Surrogate-model predictions (not first-principles results)

With ML-r²SCAN with HSE06 band edges, we obtain for a film of Pb on ZnO(10-10) (remark: this method failed a lab check) a φBn of -0.01 eV.

With ML-r²SCAN with HSE06 band edges, we obtain for a film of YAu on Si(111), with segregated Sb (remark: this method failed a lab check) a φBn of 0.24 eV.